Estimates, from a fitted model

For each compound: ML-estimated mean atomic volume [Å³]; ML-estimated formation energy [eV per atom]
Cl₂OTh = 21.7, -3.22
Li2USe2O10 = 14.21, -1.80
As₂UH₂CS₉ = 22.4, -0.42
CoSn₈Th₂ = 25.0, -0.43
Cr₂Pu₃Si₇ [Cmmm] = 16.84, -0.54
ThGaCo = 19.27, -0.52
SbTeTh = 29.6, -1.20
FPu = 17.83, -2.85